Predictions of a model fitted to DFT for known or invented materials

Task: estimate the ML-HSE06 result for tetragonal Ni2TiO4 (nickel orthotitanate) (P4122) (remark: without LO-TO splitting).
Answer: highest zone-center phonon frequency 726 cm-1

Q: What does ML-HSE06 give for the (110) surface of NdHO (F-43m) (from the bulk band edges) (remark: 4f levels left out)?
A: The ionization energy is 5.30 eV.

Task: estimate the ML-r2SCAN+rVV10 with HSE06 band edges result for the orthorhombic MoO3(100)/tetragonal Ca4Sb2O(001) heterojunction.
Answer: valence offset (film less substrate) -3.08 eV

Task: estimate the ML-r²SCAN result for Ge4MgZn12Ga12 (I-43m).
Answer: bulk modulus 69 GPa

Q: What does ML-r2SCAN+rVV10 give for the (1 0 0) surface of orthorhombic Ca2BiGeS5 (Cmc21)?
A: The work function is 4.41 eV.

Task: estimate the ML-r²SCAN result for monoclinic ZnGa2Cu2Mo2O12 (C2/c).
Answer: hole mass 8.9 m_e

Task: estimate the ML-HSE06 + SOC result for an InGaAs (43.75% In)/Zn0.75Mg0.25Se0.1875Te0.8125 heterostructure on a (001) GaAs0.25Sb0.75 substrate (remark: this method failed a lab check).
Answer: hole barrier from the first layer into the second 0.36 eV

Q: What does ML-r²SCAN give for a neutral niobium vacancy defect (Vac_Nb) in hexagonal Nb4SNi3 (P63/mmc) (Nb-rich growth conditions)?
A: The formation energy is 2.30 eV.

Q: What does ML-HSE06 give for triclinic Pb2CdO2IBr (P-1)?
A: The estimated band gap is 3.11 eV.

Q: What does ML-r2SCAN+rVV10 give for triclinic CuPt2F12 (P-1) (remark: without LO-TO splitting)?
A: The highest zone-center phonon frequency is 676 cm-1.

Q: What does ML-r²SCAN give for C11H12Cl2 (P-1)?
A: The electronic permittivity by r2SCAN is 2.82.

Q: What does ML-r2SCAN+rVV10 give for cubic Cs2K3Rb3In2Br12 (Fm-3m)?
A: The mean electron effective mass is 0.86 m_e.

Task: estimate the ML model of the study of adsorption in HSE06+D4 (starting from r2SCAN's structures) result for the (1 1 0) surface of cubic Ni2CuSi (Fm-3m).
Answer: adsorption energy of OH by HSE06+D4 -0.28 eV

Task: estimate the ML-r2SCAN+U+rVV10 result for the (1 2 0) surface of orthorhombic CrV2O3F3 (Pmn21).
Answer: surface energy 1.27 J/m2

Task: estimate the ML-PBEsol result for the (1-10) surface of ScV4Cu3Pd2Rh2 (P1).
Answer: work function 4.27 eV

Task: estimate the ML-r2SCAN+rVV10 result for a dilute W solute in C (P63/mmc).
Answer: heat of solution from its element 4.81 eV

Q: What does ML-r2SCAN+rVV10 give for rhombohedral Ti5AgCS7 (R3) (remark: without LO-TO splitting)?
A: The highest zone-center phonon frequency is 568 cm-1.

Q: What does ML-HSE06 give for monoclinic Ac2MgCrO6 (P21/c)?
A: The estimated band gap is 2.36 eV.

Q: What does ML-r²SCAN give for an amorphous SiO2/HfO2 stack with an oxide layer whose cations are 75% lanthanum and 25% thorium (remark: a learned potential made the glass; this method failed a lab check; the HfO2 is largely crystalline)?
A: The threshold shift is -0.577 V.

Q: What does ML-HSE06 give for the (010) surface of NbS4 (C2/c) (from the bulk band edges)?
A: The ionization energy is 5.03 eV.

Task: estimate the ML-r²SCAN result for monoclinic LuTaO4 (lutetium orthotantalate) (C2/m).
Answer: electronic permittivity by r2SCAN 3.93

Task: estimate the ML-r²SCAN result for the (1 1 2) surface of tetragonal Sr10As4O3 (I4/mmm).
Answer: work function 2.59 eV

Task: estimate the ML-HSE06 result for Se on Hg's site in HgSe (P-421m) (remark: further charges may be stable).
Answer: transition level above valence band (+1/0) 0.26 eV

Q: What does ML-r2SCAN+rVV10 give for monoclinic C6H4Cl2CuP2 (P21/c)?
A: The mean electron effective mass is 5.2 m_e.